ML-r2SCAN+rVV10 with HSE06 band edges predicts that the BaTe3(001)/KF(100) heterojunction, lattice match 2 has a valence band offset of BaTe3 with respect to KF of 1.58 eV.
ML-r2SCAN+rVV10 with HSE06 band edges predicts that the Li2S(110)/CaMoO4(001) heterojunction has a valence band offset of Li2S with respect to CaMoO4 of 2.57 eV.
ML-r2SCAN+rVV10 with HSE06 band edges gives the KNdS2(10-14)/GaAs(111)A heterojunction, lattice match 2 (remark: 4f levels left out) a valence band offset of KNdS2 with respect to GaAs of -1.93 eV.
ML-r2SCAN+rVV10 with HSE06 band edges gives the RuP2(101)/HgCdTe2(100) [zincblende (110)] heterojunction a valence band offset of RuP2 with respect to HgCdTe2 of 0.10 eV.
ML-r2SCAN+rVV10 with HSE06 band edges predicts that P-3m1 La2O3(0001) on Pn-3m Cu2O(111) has a valence band offset of La2O3 with respect to Cu2O of -1.86 eV.
ML-r2SCAN+rVV10 with HSE06 band edges gives the LiBr(100)/SiC2N4(110) heterojunction a valence band offset of LiBr with respect to SiC2N4 of 0.37 eV.
ML-r2SCAN+rVV10 with HSE06 band edges gives the AgAlO2(10-10)/CdTe(111)B heterojunction, lattice match 2 a valence band offset of AgAlO2 with respect to CdTe of -1.63 eV.
ML-r2SCAN+rVV10 with HSE06 band edges gives the ZnGa2O4(100)/trigonal Si3N4(10-10) heterojunction a valence band offset of ZnGa2O4 with respect to Si3N4 of -2.00 eV.
ML-r2SCAN+rVV10 with HSE06 band edges predicts that F-43m AlAs(100) on I4/mmm Bi2O2Se(101), fit 2 has a valence band offset of AlAs with respect to Bi2O2Se of 0.93 eV.
ML-r2SCAN+rVV10 with HSE06 band edges predicts that the WO3(001)/CuGaSe2(103) heterojunction has a valence band offset of WO3 with respect to CuGaSe2 of -2.05 eV.
ML-r2SCAN+rVV10 with HSE06 band edges gives the Ba4Ta2O9(0001)/LaTaO4(100) heterojunction a valence band offset of Ba4Ta2O9 with respect to LaTaO4 of 0.41 eV.
ML-r2SCAN+rVV10 with HSE06 band edges gives the PrAlO3(0001)/TaON(100) heterojunction (remark: 4f levels left out) a valence band offset of PrAlO3 with respect to TaON of -1.20 eV.